To the reader: each result here is what a machine-learned model estimates the named functional would give, not a calculation or measurement. Some random noise has been added.

For a system consisting of substitutional Hf on the Si site with the Mn_i defect as its nearest neighbour in 4H-SiC, the ML-HSE06 neutral complex binding energy is about 0.6 eV.
System: Mn at an interstitial site and the P-on-O substitution in adjacent positions in the GeO2 (P42/mnm) lattice; functional: ML-HSE06; neutral-pair binding energy: about 3.0 eV.
For the nearest-neighbour pair of substitutional Ti on the In site and one Pt atom in an interstitial position in crystalline InGaZnO4, with Ga and Zn ordered in rows, the ML-HSE06 pair binding energy (energy of the isolated neutral defects minus that of the neutral pair) is 0.8 eV.
We report the ML-HSE06 defect binding energy (pair and separate parts all uncharged, positive means bound) for Ag occupying one Al site next to an interstitial W atom in Al2O3 (R-3c) as 7.2 eV.
Result for the 1NN complex of Al on the La sublattice with the Se_O substitutional defect in La2O3 (P-3m1), ML-HSE06 level, pair binding energy (energy of the isolated neutral defects minus that of the neutral pair): 0.6 eV.
Note on a single Hf atom replacing W directly beside C substituting for Se in monolayer WSe2: neutral complex binding energy with ML-HSE06 is 0.88 eV.
ML-HSE06 predicts the association energy (energy released on pairing, with all species neutral) for an adsorbed Ti atom and an extra B atom on the monolayer side by side in monolayer WS2 to be 4.4 eV.
The ML-HSE06 number for the binding energy (separated minus paired, all defects neutral) of cubic BN with a single Au atom replacing B sitting right next to the O_N substitutional defect is about 4.6 eV.
Q: What is the ML-HSE06 pair binding strength (energy by which the neutral pair lies below its separate neutral constituents) for a single O atom replacing N next to the N_i defect in β-Si3N4? A: 3.35 eV.
Checked the ML-HSE06 binding energy (energy released when two neutral defects form a neutral pair) for the Na interstitial captured by a single O vacancy in tetragonal SrTiO3 and got 1.20 eV.
The binding energy (energy released when two neutral defects form a neutral pair) obtained with ML-HSE06 for a complex of the Ti interstitial and Zn at a site normally held by B at nearest-neighbour separation in BAs is about 2.2 eV.
At the ML-HSE06 level, the complex binding energy (sum of the two neutral formation energies minus that of the neutral pair) for a complex of one vanadium atom in an interstitial position and the Ge_Ga substitutional defect at nearest-neighbour separation in zinc-blende GaSb is about 0.6 eV.
This section concerns the Y-on-Zn substitution with the Sc_Zn substitutional defect as its nearest neighbour in zinc-blende ZnSe, whose pair binding energy (energy of the isolated neutral defects minus that of the neutral pair) in ML-HSE06 is about 0.63 eV.
Within ML-HSE06, the neutral-state binding energy for a complex of the Ru_Cd substitutional defect and one Co atom in an interstitial position at nearest-neighbour separation in CdTe (F-43m) comes to 1.4 eV.
Q: What is the ML-HSE06 defect binding energy (pair and separate parts all uncharged, positive means bound) for Na on the W sublattice and the S adatom side by side in monolayer WSe2? A: about 1.1 eV.
